Machine-learning estimates, not calculations

Calculations on WSi₂(001) deposited on Cu₂ZnGeS₄(001) with ML-r²SCAN+rVV10 (remark: this method failed a lab check: work of separation) yield an interfacial work of separation of 1.4 J/m².

Calculations on KLaO₂(101̄4) deposited on WO₃(001) with ML-r²SCAN+rVV10 yield an interfacial work of separation of 0.5 J/m².

With ML-r²SCAN+rVV10, we obtain for RuP₂(010) deposited on AgAlTe₂(101) an interfacial work of separation of 0.8 J/m².

Calculations on Cr₅B₃(001) deposited on NaN₃(011̄2) with ML-r²SCAN+rVV10 (remark: this method failed a lab check: work of separation) yield an interfacial work of separation of 1.1 J/m².

Calculations on Ni₃Se₂(011̄2) deposited on hexagonal BN(0001) with ML-r²SCAN+rVV10 (remark: this method failed a lab check: work of separation) yield an interfacial work of separation of 0.3 J/m².

With ML-r²SCAN+rVV10, we obtain for Pt₂Si(112) deposited on TbTe(100) an interfacial work of separation of 1.9 J/m².

With ML-r²SCAN+rVV10, we obtain for CuAu(101) on ScN(001) (rock salt structure) (remark: this method failed its lab check) an interfacial work of separation of 1.3 J/m².

Calculations on Ni(100) deposited on BaAgSb(101̄0) with ML-r²SCAN+rVV10 (remark: this method failed a lab check: work of separation) yield an interfacial work of separation of 1.6 J/m².